Estimates, from a fitted model

# ML-estimated bulk modulus [gigapascals]; ML-estimated melting temperature [K]; ML-estimated rigidity modulus [GPa]
H3Li2SeClO: 16.5 606 9
C8H8Cu3Li2O16: 24.7 607 13
RbFe(GeO3)2: 74 1355 35
niobium dinitride: 337 2021 200
SrMo9GeNi6O27: 171 1573 68
manganese diantimonide: 49.2 991 33
O11P4Rb2: 29.6 928 19
MnVO4: 74 1369 40